Machine-learning estimates, not calculations

At the ML-predicted r²SCAN+rVV10 level, Ir4Si5(001) [P2_1/m] grown on BaSiO3(001) [P2_12_12_1] (remark: this method failed a lab check: work of separation) shows an ideal work of separation of 1.1 J m-2.

According to ML-predicted r²SCAN+rVV10, NbTe2(10-1) [C2/m] grown on BaSnF6(01-12) [R-3] (remark: this method failed a lab check: work of separation) has an ideal work of separation of 0.3 J m-2.

According to ML-predicted r²SCAN+rVV10, P41212 Ti5Si4(001) on Fm-3m PbS(100) (remark: this method failed a lab check: work of separation) has an ideal work of separation of 1.9 J m-2.

According to ML-predicted r²SCAN+rVV10, F-43m AlSb(110) on Pm-3m Na3OCl(100) has an ideal work of separation of 1.3 J m-2.

According to ML-predicted r²SCAN+rVV10, Sn(110) [I4_1/amd] grown on In(101) [I4/mmm] has an ideal work of separation of 1 J m-2.

At the ML-predicted r²SCAN+rVV10 level, BeSe(110) [F-43m] grown on Mg2Ge(110) [Fm-3m] shows an ideal work of separation of 0.4 J m-2.

According to ML-predicted r²SCAN+rVV10, WB2(0001) [P6_3/mmc] grown on GeF2(101) [P2_12_12_1] (remark: this method failed a lab check: work of separation) has an ideal work of separation of 1.6 J m-2.

At the ML-predicted r²SCAN+rVV10 level, LuMg(100) [Pm-3m] grown on NiGe(001) [Pnma] shows an ideal work of separation of 3.2 J m-2.

According to ML-predicted r²SCAN+rVV10, Ti5Si3(10-10) [P6_3/mcm] grown on Hf3Si2(100) [P4/mbm] has an ideal work of separation of 3.6 J m-2.

According to ML-predicted r²SCAN+rVV10, NbRh3(100) [Pm-3m] grown on YCu5(10-10) [P6/mmm] has an ideal work of separation of 3.9 J m-2.

According to ML-predicted r²SCAN+rVV10, P-3m1 SrMg2Sb2(0001) on P3121 AlPO4(0001) has an ideal work of separation of 1.6 J m-2.

According to ML-predicted r²SCAN+rVV10, PdCoO2(0001) [R-3m] grown on AgInSe2(101) [I-42d] (remark: this method failed a lab check: work of separation) has an ideal work of separation of 2.5 J m-2.